Neural-network predictions (not calculations):

- Mo3Ge(100)/boron arsenide (110) stack: ML-r2SCAN+rVV10 (remark: this method failed a lab check) interfacial work of separation 2.70 J/m²
- molybdenum diphosphide (010)/PrHg(110) stack: ML-r2SCAN+rVV10 (remark: this method failed a lab check) interfacial work of separation 2.06 J/m²